compound	functional	remark	n-SBH [eV]
rhombohedral Zr3O (11-23) on a cubic zinc gallate (100) substrate	ML-r2SCAN+rVV10 with HSE06 band edges	this method failed a lab check	0.36
I41md NbAs(001) on P42/mnm MnF2(100)	ML-r2SCAN+rVV10 with HSE06 band edges	this method failed a lab check	2.29
cubic copper (100) on a cubic barium oxide (100) substrate, coincidence cell 2	ML-r2SCAN+rVV10 with HSE06 band edges	this method failed a lab check	1.05
cubic aluminum (100) on a rhombohedral aluminum fluoride (01-12) substrate	ML-r2SCAN+rVV10 with HSE06 band edges	this method failed a lab check	1.99
tetragonal titanium aluminide (110) on a tetragonal Th2N2Te (103) substrate	ML-r2SCAN+rVV10 with HSE06 band edges	this method failed a lab check	0.73
R-3 Pd20Te7(01-12) on F-43m CdS(110)	ML-r2SCAN+rVV10 with HSE06 band edges	this method failed a lab check	0.41
cubic SmRh (110) on a tetragonal barium titanate (100) substrate, coincidence cell 4	ML-r2SCAN+rVV10 with HSE06 band edges	this method failed a lab check; 4f levels left out	0.08
cubic aluminum (110) on a tetragonal zinc antimonate (100) substrate	ML-r2SCAN+rVV10 with HSE06 band edges	this method failed a lab check	-0.59
cubic rhodium (111) on a rhombohedral molybdenum disulfide (0001) substrate	ML-r2SCAN+rVV10 with HSE06 band edges	this method failed a lab check	0.67
hexagonal titanium (10-11) on a tetragonal AgLaOS (001) substrate	ML-r2SCAN+rVV10 with HSE06 band edges	this method failed a lab check	0.47
P63/mmc Nd(0001) on I4/mcm SrS2(112)	ML-r2SCAN+rVV10 with HSE06 band edges	this method failed a lab check; 4f levels left out	0.54
hexagonal zirconium (10-11) on a cubic cesium auride (110) substrate	ML-r2SCAN+rVV10 with HSE06 band edges	this method failed a lab check	-0.08
Pnma IrSi(101) on P21/m ZrS3(001)	ML-r2SCAN+rVV10 with HSE06 band edges	this method failed a lab check	0.27
hexagonal NbAu2 (11-20) on a tetragonal zirconium silicate (110) substrate	ML-r2SCAN+rVV10 with HSE06 band edges	this method failed a lab check	1.93
cubic LaPt2 (100) on a monoclinic CaGa4O7 (20-1) substrate	ML-r2SCAN+rVV10 with HSE06 band edges	this method failed a lab check	0.35
I4/mmm TiAl3(112) on Cmcm La3TaO7(110)	ML-r2SCAN+rVV10 with HSE06 band edges	this method failed a lab check	1.64
orthorhombic nickel monoboride (010) on an orthorhombic Ba3GeO (010) substrate	ML-r2SCAN+rVV10 with HSE06 band edges	this method failed a lab check	0.76
hexagonal LaCu2 (10-10) on an orthorhombic Sr2PdO3 (001) substrate	ML-r2SCAN+rVV10 with HSE06 band edges	this method failed a lab check	0.45
tetragonal molybdenum dioxide (100) on a monoclinic indium niobate (010) substrate	ML-r2SCAN+rVV10 with HSE06 band edges	this method failed a lab check	1.82
cubic HoHg (110) on a tetragonal lead titanate (100) substrate	ML-r2SCAN+rVV10 with HSE06 band edges	this method failed a lab check; 4f levels left out	0.17
Fm-3m Ag(110) on Fm-3m Ba2MgWO6(100)	ML-r2SCAN+rVV10 with HSE06 band edges	this method failed a lab check	0.73
tetragonal Ir3Si (101) on a tetragonal CdZnTe2 (100) [zincblende (110)] substrate	ML-r2SCAN+rVV10 with HSE06 band edges	this method failed a lab check	0.57
hexagonal scandium diboride (0001) on a titanium dioxide (101) (P42/mnm) substrate	ML-r2SCAN+rVV10 with HSE06 band edges	this method failed a lab check	0.40
Cmcm CaAg(111) on F-43m CdS(100)	ML-r2SCAN+rVV10 with HSE06 band edges	this method failed a lab check	0.06